Estimated by a model fitted to DFT

At the ML-estimated HSE06 level, a nearest-neighbor pair of Zr in place of one Hf atom and Nb on the Hf site in ferroelectric orthorhombic HfO2 (remark: shallow levels aren't counted) shows an energy of the -4/-5 transition above the valence band top of 5.96 eV.